Approximate values from a learned model for materials that may not exist (not calculations)

When single-layer GeSe on a graphite electrode is calculated with ML-r²SCAN+rVV10, the W_ad (unrelaxed) is 0.4 J/m2. When the (001) surface plane of tetragonal Ba₂Al₇Si in P4mm, #99 is calculated with ML-DFT-LDA, the specific surface energy is 0.9 J/m2. We ran an ML model of the study of adsorption in HSE06+D4 (starting from r²SCAN's structures) on the (210) surface plane of tetragonal Sc₃Ga₂ in P4/mbm, #127 and found that its adsorption energy ΔE_Cl calculated with HSE06+D4 is -3.2 eV. When a tetragonal CuAu(110) contact to monoclinic LaTaO₄(001) is calculated with ML-r²SCAN+rVV10 with HSE06 band edges (remark: this method failed a lab check), the n-type Schottky barrier height is 1.5 eV. We ran ML-HSE06 hybrid DFT on the (0001) surface plane of rhombohedral gallium monosulfide in R-3m, #166 (from the bulk band edges) and found that its E_vac − E_VBM is 6.1 eV. When Sr5O4(O2) in C2/m is calculated with ML-HSEsol, the estimated energy band gap is 4.7 eV. We ran ML-r²SCAN+rVV10 on Mn and Sb on each other's sites in MnSb4 in C2/m (charge: 0) and found that its formation energy of a close antisite pair is 1.7 eV. When the (100) surface plane of orthorhombic Sc₃Ag₄Sn₄ in Immm, #71 is calculated with ML-r2SCAN meta-GGA, the work function is 4.3 eV. When monoclinic K₃CdPu₂O₉ in Cm, #8 is calculated with ML-r²SCAN+U (remark: without LO-TO splitting), the highest optical phonon frequency at Γ is 755 cm^-1. We ran ML-r²SCAN with hybrid band edges on a-Dy₀.₆Y₀.₄O₁.₅ on top of single-layer WSe₂ (remark: a learned potential made the glass; this method failed a lab check; 4f levels left out) and found that its CBO (insulator − the semiconductor) is 2.6 eV. When single-layer SnS on a Tl(0001) electrode is calculated with ML-r²SCAN+rVV10 with HSE06 band edges (remark: this method failed a lab check), the n-type Schottky barrier height is 0.6 eV. We ran ML-r2SCAN meta-GGA on a film of Mn₃Pt on a-Al₂O₃, with 4.5 O/nm² at the interface (remark: a learned potential made the glass) and found that its W_sep (unrelaxed) is 2.1 J/m2. We ran ML-HSE06 hybrid DFT on V_Ca in orthorhombic MgCa₂O₃ in Imm2, #44 (remark: further charges may be stable) and found that its trap level E_t − E_v (1+/0) is 0.4 eV. When hexagonal Zn₈Cu₇NiGe₈ in P-6, #174 is calculated with ML-r2SCAN meta-GGA, the plasma frequency ω_p is 5.3 eV. When the Al₀.₆₂₅Ga₀.₃₇₅As–Zn₀.₇₅Mg₀.₂₅S₀.₃₇₅Se₀.₅₆₂₅Te₀.₀₆₂₅ heterointerface, pseudomorphic on GaAs(001) is calculated with ML-HSE06+SOC (remark: this method failed a lab check), the VBO (first layer − the second layer) is 0.8 eV. When the (010) surface plane of orthorhombic Se₄Pt₃Zn₂ in Cccm, #66 is calculated with ML-r²SCAN+rVV10, the specific surface energy is 0.8 J/m2.